Estimates from a network trained on simulations for real and hypothetical materials (not simulated directly):

When TaPt5Cu2 (I4/mmm) is calculated with ML-r²SCAN, the volume-normalized absorption cross section of a small nanosphere in water (700–1350 nm) is 3.19 μm²/μm³.

When Y3Sn (P63/mmc) is calculated with ML-r²SCAN, the volume-normalized absorption cross section of a small nanosphere in water (400–700 nm) is 17.3 μm²/μm³.